Estimates for ideal, clean interfaces

Bi2Ir2O7 (111)/YVO4 (100) junction by surrogate r²SCAN+rVV10 (remark: this method failed a lab check: work of separation) → work of separation 1.46 J m-2
Co2FeAl (100)/BaPd (010) junction by surrogate r²SCAN+rVV10 → work of separation 1.88 J m-2
HfW2 (110)/YIr2 (110) junction by surrogate r²SCAN+rVV10 → work of separation 6.26 J m-2
Co (0001) bonded to B-ended VB2 (0001) (aluminium diboride structure) by surrogate r²SCAN+rVV10 (remark: this method has passed no lab check, and failed one on pairs that react) → work of separation 4.88 J m-2
PdHg (110)/Ta2Ni (110) junction by surrogate r²SCAN+rVV10 → work of separation 3.57 J m-2
K (100)/BaNb7O9 (001) junction by surrogate r²SCAN+rVV10 → work of separation 0.97 J m-2
In (101)/Ti2O (01-11) junction by surrogate r²SCAN+rVV10 → work of separation 2 J m-2
HfB2 (0001)/Li2O (111) junction by surrogate r²SCAN+rVV10 (remark: this method failed a lab check: work of separation) → work of separation 1.79 J m-2
PrMg (110)/KI (110) junction by surrogate r²SCAN+rVV10 (remark: this method failed a lab check: work of separation) → work of separation 0.39 J m-2
Hf (0001) bonded to CaTiO3 (100) (orthorhombic perovskite structure) by surrogate r²SCAN+rVV10 (remark: this method failed a lab check: a work of adhesion's change between two substrates) → work of separation 2.59 J m-2
YPd3 (110)/In (101) junction by surrogate r²SCAN+rVV10 → work of separation 2.93 J m-2
CuAu3 (100)/WSe2 (0001) junction by surrogate r²SCAN+rVV10 (remark: this method failed a lab check: work of separation) → work of separation 0.92 J m-2
CuAu (101)/BiO2 (11-1) junction by surrogate r²SCAN+rVV10 (remark: this method failed a lab check: work of separation) → work of separation 1.23 J m-2
Rb2Te (111)/CuAlTe2 (103) junction by surrogate r²SCAN+rVV10 → work of separation 0.37 J m-2
TiSb2 (101)/RuB2 (001) junction by surrogate r²SCAN+rVV10 → work of separation 2.73 J m-2
Ga (001)/NiSi (111) junction by surrogate r²SCAN+rVV10 → work of separation 2.54 J m-2